Surrogate-model predictions

1. Sn(100) on WSi2(101) (molybdenum disilicide structure): ML-predicted r2SCAN+rVV10 (remark: this method has passed no lab check, and failed one on pairs that react) work of separation 1.66 J/m²
2. Ru$_7$B$_3$(0001) [P6$_3$mc] deposited on LaCu$_2$(0001) [P6/mmm]: ML-predicted r2SCAN+rVV10 work of separation 3.84 J/m²
3. P63/m Nb3S4(10-10) on P-3m1 HfSe2(0001): ML-predicted r2SCAN+rVV10 (remark: this method failed a lab check: work of separation) work of separation 1.04 J/m²
4. TbMg(111) [Pm-3m] deposited on Dy(0001) [P6$_3$/mmc]: ML-predicted r2SCAN+rVV10 work of separation 1.88 J/m²
5. ZrSiS(001) [P4/nmm] deposited on GaN(100) [F-43m]: ML-predicted r2SCAN+rVV10 (remark: this method failed a lab check: work of separation) work of separation 1.42 J/m²
6. YPt$_2$(111) [Fd-3m] deposited on NaRhO$_2$(0001) [R-3m]: ML-predicted r2SCAN+rVV10 (remark: this method failed a lab check: work of separation) work of separation 1.11 J/m²
7. NbO(100) [Pm-3m] deposited on LaSe(100) [Fm-3m]: ML-predicted r2SCAN+rVV10 work of separation 2.49 J/m²
8. Fe(110) on TiSi-ended Ti5Si3(0001) (Mn5Si3 structure): ML-predicted r2SCAN+rVV10 (remark: this method has passed no lab check, and failed one on pairs that react) work of separation 4.14 J/m²
9. Re(0001) coating on TaB(111): ML-predicted r2SCAN+rVV10 (remark: this method has passed no lab check, and failed one on pairs that react) work of separation 5.12 J/m²
10. ZrB$_2$(0001) [P6/mmm] deposited on BN(0001) [P6$_3$/mmc]: ML-predicted r2SCAN+rVV10 (remark: this method failed a lab check: work of separation) work of separation 0.69 J/m²
11. Fm-3m Au(100) on R-3m TlSbTe2(10-14): ML-predicted r2SCAN+rVV10 (remark: this method failed a lab check: work of separation) work of separation 1.27 J/m²
12. VB$_2$(10-11) [P6/mmm] deposited on Fe$_3$Si(100) [Fm-3m]: ML-predicted r2SCAN+rVV10 work of separation 4.37 J/m²
13. P42/mnm IrO2(110) on Fm-3m Ca(100): ML-predicted r2SCAN+rVV10 work of separation 4.01 J/m²
14. TmAu(100) [Pm-3m] deposited on La(0001) [P6$_3$/mmc]: ML-predicted r2SCAN+rVV10 work of separation 2.63 J/m²
15. TaTe$_2$(20-1) [C2/m] deposited on Pt$_2$Si(101) [I4/mmm]: ML-predicted r2SCAN+rVV10 work of separation 0.97 J/m²
16. Mg(0001) coating on Li$_2$CO$_3$(001): ML-predicted r2SCAN+rVV10 (remark: this method failed a lab check: a work of adhesion's change between two substrates) work of separation 0.3 J/m²
17. I41md NbP(001) on Pmn21 Cu2HgSiSe4(010): ML-predicted r2SCAN+rVV10 (remark: this method failed a lab check: work of separation) work of separation 2.32 J/m²
18. Cu$_3$Sn(100) [Pmmn] deposited on KNbO$_3$(010) [Amm2]: ML-predicted r2SCAN+rVV10 (remark: this method failed a lab check: work of separation) work of separation 0.77 J/m²
19. HfH$_2$(112) [I4/mmm] deposited on Be(10-10) [P6$_3$/mmc]: ML-predicted r2SCAN+rVV10 work of separation 2.7 J/m²
20. AgBr(110) [Fm-3m] deposited on CuGaSe$_2$(110) [I-42d]: ML-predicted r2SCAN+rVV10 work of separation 0.74 J/m²
21. Ni$_3$Sn$_4$(100) [C2/m] deposited on Zr$_2$Ni(101) [I4/mcm]: ML-predicted r2SCAN+rVV10 work of separation 3.77 J/m²
22. TiSe(10-10) [P6$_3$/mmc] deposited on LuS(100) [Fm-3m]: ML-predicted r2SCAN+rVV10 work of separation 0.78 J/m²
23. Ir$_3$Si$_4$(100) [Pnma] deposited on Y$_2$Ge$_2$O$_7$(100) [P4$_3$2$_1$2]: ML-predicted r2SCAN+rVV10 (remark: this method failed a lab check: work of separation) work of separation 1.94 J/m²
24. Ir(001) coating on NiGe(011): ML-predicted r2SCAN+rVV10 (remark: this method has passed no lab check, and failed one on pairs that react) work of separation 3.81 J/m²
25. Im-3m Na(110) on I4/mcm Nb5Si3(100): ML-predicted r2SCAN+rVV10 work of separation 1.27 J/m²
26. P213 CoSi(100) on Fm-3m NaF(100): ML-predicted r2SCAN+rVV10 (remark: this method failed a lab check: work of separation) work of separation 0.62 J/m²
27. P42/mnm IrO2(100) on I4/mmm Ba2HfS4(110): ML-predicted r2SCAN+rVV10 (remark: this method failed a lab check: work of separation) work of separation 1.61 J/m²
28. NiSi(001) [Pnma] deposited on CdCl$_2$(0001) [R-3m]: ML-predicted r2SCAN+rVV10 (remark: this method failed a lab check: work of separation) work of separation 0.24 J/m²
29. Zn(0001) coating on MgO(001): ML-predicted r2SCAN+rVV10 (remark: this method failed a lab check: a work of adhesion's change between two substrates) work of separation 0.51 J/m²
30. Zn(0001) [P6$_3$/mmc] deposited on Nb$_5$N$_6$(0001) [P6$_3$/mcm]: ML-predicted r2SCAN+rVV10 work of separation 2.02 J/m²
31. R-3c Fe2O3(01-12) on Pmc21 AlGaN2(100) [wurtzite (11-20)]: ML-predicted r2SCAN+rVV10 work of separation 3.43 J/m²
32. Na$_3$Sb(0001) [P6$_3$/mmc] deposited on CaMg$_2$Sb$_2$(0001) [P-3m1]: ML-predicted r2SCAN+rVV10 work of separation 0.62 J/m²